Machine-learning estimates, not calculations

Formula, Functional, Remark, Work of interfacial separation [J m-2]
Cmcm LaRh(010) on P63mc ZnS(10-10), ML-predicted r2SCAN+rVV10, this method failed a lab check: work of separation, 1.4